Machine-learning estimates, not calculations

At the estimated r2SCAN level, vacancy-assisted Fe on Ti sites (with V_Ti) in TiN (rock-salt) shows a diffusion barrier of 3.15 eV.
According to ML-estimated HSE06, the P_Si-K_i pair in β-Si3N4 has a complex binding energy for total charge -2 of 2.64 eV.
At the surrogate HSE06 level, Hf on O's site next to Sn on Hf's site in polar orthorhombic HfO2 (remark: shallow levels aren't counted) shows a -2/-3 ionization level above the VBM of 5.42 eV.
At the estimated HSE06 level, a nearest-neighbor pair of indium on the aluminum site and substitutional carbon on the oxygen sublattice in theta-Al2O3 (C2/m) shows a binding energy (positive if they attract) (between neutral defects) of 0.18 eV.
At the estimated HSE06 level, one Na atom in place of a host Ga atom and a single Y atom replacing Ga on neighbouring sites in CuAu-I ordered InGaAs2 (an ordered alloy) shows a binding energy associated with Na_Ga(-1) + Y_Ga(0) → Na_Ga–Y_Ga(-1) of 0.03 eV.
According to estimated r2SCAN, Al atom at an interstitial site [-1] in Si (Fd-3m) (diamond-cubic) has a diffusion barrier of 0.86 eV.
At the ML-estimated HSE06 level, a nearest-neighbor pair of a Ni atom at an interstitial site and Mg in place of one C atom in diamond shows a binding energy (positive if they attract) (Mg_C(-1) + Ni_i(+1) → Mg_C–Ni_i(0)) of 4.17 eV.
According to ML-estimated HSE06, a complex of the Ti_Zr substitutional defect and Al substituting for Zr at nearest-neighbour separation in zircon-type ZrSiO4 has a binding energy for Al_Zr(+1) + Ti_Zr(0) → Al_Zr–Ti_Zr(+1) of 0.17 eV.
According to ML-estimated HSE06, one Y atom in place of a host Hf atom with Li substituting for Hf as its nearest neighbour in HfZrO4 (Pc) (an ordered alloy) has a binding energy (attraction positive) for Li_Hf(+1) + Y_Hf(0) → Li_Hf–Y_Hf(+1) of 1.1 eV.
According to surrogate HSE06, a Na_i interstitial beside a phosphorus atom occupying a nitrogen site in BN (F-43m) has a binding energy (positive if they attract) (P_N(0) + Na_i(0) → P_N–Na_i(0)) of 0.35 eV.
At the estimated r2SCAN level, mobile interstitial In with charge +1 in 4H-SiC shows a migration barrier of 1.72 eV.
At the ML-estimated HSE06 level, an extra Li atom between lattice sites next to the Na interstitial in alpha-Ge shows a Fermi-level-dependent binding energy at the conduction band's bottom of 0.05 eV.